Formula  Space group  System  Theory  Remark  Result
Na₂UF₈  I4/mmm, #139  Mg at the Na position  ML-r²SCAN with HSE06 band edges  further charges may be stable  (+/0) CTL above the VBM 3.3 eV
NaSrY2TaO8  Pc  Cr on Y's site  ML-r²SCAN with HSE06 band edges  further charges may be stable  (0/-) CTL above the VBM 3.4 eV
Cs3CrCl6  P21/c  -  ML-r²SCAN+U+rVV10  -  hole effective mass m_h* 16 m_e
Zr₂V₃Ge₄  P2₁/c, #14  (001) surface  ML-r2SCAN meta-GGA  -  E_vac − E_F 3.9 eV
cubic double perovskite Pb₂MgWO₆  -  (100) surface, from the bulk band edges  ML-HSE06 hybrid DFT  -  ionization potential (IP) 6.3 eV
P4/nmm PrOCl(001) on F-43m GaN(110)  -  -  ML-r²SCAN+rVV10 with HSE06 band edges  4f levels left out  hole barrier from PrOCl into GaN -1.7 eV
KRb3Cu2As2  Pm  -  ML-r²SCAN+rVV10  -  formation energy from the elements -0.4 eV atom⁻¹
CrCu12  Im-3  neutral Cr vacancy, Cr-rich  ML-r2SCAN meta-GGA  -  ΔE_f 1.0 eV